Task: estimate the ML-r²SCAN with HSE06's shift result for amorphous Ba71Ta29 oxide (remark: a learned potential made the glass; this method failed a lab check).
Answer: estimated Tauc bandgap E_g 4.77 eV

Task: estimate the ML model of a learned potential result for 43.9Sc₂O₃-56.1SiO₂ glass (mol%).
Answer: specific mass 3.21 g/cm3